Approximate values: calculated results with some random noise added.

The approximate HSE prediction for the (3+/2+) level relative to the valence band maximum of aluminum on a lattice site adjacent to a carbon self-interstitial in carbon (C) (Fd-3m) (remark: Al_C–C_i(+3) has rearranged away from the named sites; Al_C–C_i(+3) may not be converged; Al_C–C_i(+2) has rearranged away from the named sites) is 1.12 eV.
For a vacancy of Ge next to interstitial H in rutile GeO2 (P42/mnm) (remark: the host may rearrange around v_Ge–H_i(+1); the host may rearrange around v_Ge–H_i(0); v_Ge–H_i can rearrange into a lower defect), the (1+/0) level relative to the valence band maximum at the approximate HSE level of theory is about 0.7 eV.
According to approximate r²SCAN, the (0/1−) level relative to the valence band maximum for Ca on Al's site next to Ca on Al's site in α-Al2O3 (R-3c) equals about 0.51 eV.
Next is a calcium substitutional on aluminum adjacent to a hafnium substitutional on aluminum in aluminum nitride (AlN) (remark: at or just beyond a band edge in HSE06), where approximate r²SCAN puts the (1−/2−) level relative to the valence band maximum at about 5.04 eV.
Within approximate PBE0, the (3+/1+) level relative to the valence band maximum for a carbon substitutional on oxygen adjacent to a hydrogen interstitial in monoclinic hafnium oxide (P21/c) comes to about 2.93 eV.
Approximate HSE puts the (1+/0) level relative to the valence band maximum for an aluminum substitutional on hafnium adjacent to a titanium substitutional on hafnium in HZO (HfZrO4) (Pc, an ordered alloy) (remark: Al_Hf–Ti_Hf(+1) can rearrange into a lower defect; Al_Hf–Ti_Hf can rearrange into a lower defect; the host may rearrange around Al_Hf–Ti_Hf(+1)) at 0.7 eV.
For a nitrogen substitutional on oxygen adjacent to a nitrogen substitutional on oxygen in hafnium oxide (HfO2) (Pca21), approximate PBE0 gives the (2+/1+) level relative to the valence band maximum as 2.73 eV.
The (0/2−) level relative to the valence band maximum for a hydrogen interstitial adjacent to a hydrogen interstitial in quartz (silica) (P3221) (remark: the host may rearrange around H_i–H_i(-2)), according to approximate r²SCAN, is about 6.56 eV.
The approximate PBE0 prediction for the (0/2−) level relative to the valence band maximum of a fluorine substitutional on oxygen adjacent to a nitrogen substitutional on oxygen in zirconium silicate (ZrSiO4) (I41/amd) (remark: the host may rearrange around F_O–N_O(-2)) is about 5.99 eV.
Method: approximate HSE; property: (1+/0) level relative to the valence band maximum; structure: Na on Ca's site next to O on F's site in CaF2 (Fm-3m) (remark: the host may rearrange around Na_Ca–O_F(+1); the host may rearrange around Na_Ca–O_F(0)); value: about 2.28 eV.
This section concerns a titanium substitutional on hafnium in HZO (HfZrO4) (Pc, an ordered alloy), whose (0/1−) level relative to the valence band maximum in approximate PBE0 is about 3.97 eV.
Turning to La on Hf's site next to Sr on Hf's site in HfZrO4 (Pc, an ordered alloy) (remark: the host may rearrange around La_Hf–Sr_Hf(-1)), the approximate HSE (1−/3−) level relative to the valence band maximum amounts to 1.4 eV.
In approximate PBE0, the (1+/0) level relative to the valence band maximum associated with an oxygen substitutional on nitrogen adjacent to an oxygen substitutional on nitrogen in hexagonal boron nitride is about 3.6 eV.
Based on approximate HSE, the (1−/2−) level relative to the valence band maximum for Si on Hf's site in HfSiO4 (I41/amd) is estimated at about 5.3 eV.
The (2+/0) level relative to the valence band maximum obtained with approximate r²SCAN for a niobium substitutional on hafnium adjacent to a nitrogen interstitial in monoclinic hafnium oxide (P21/c) (remark: Nb_Hf–N_i can rearrange into a lower defect) is about 1.16 eV.
We report the approximate PBE0 (3+/1+) level relative to the valence band maximum for F on O's site next to a vacancy of O in rutile GeO2 (P42/mnm) as 2.72 eV.
